monoclinic K$_{14}$Ga$_{13}$Ge$_{2}$P$_{27}$ (Pm)
functional: ML-r²SCANh
estimated VBM–CBM gap: 1.92 eV

orthorhombic Sr$_{2}$GeSe$_{4}$ (Ama2), point defect $\mathrm{N_{Se}}$
functional: ML-HSE
remark: further charges may be stable
acceptor level (0/1-) above E$_{v}$: 0.81 eV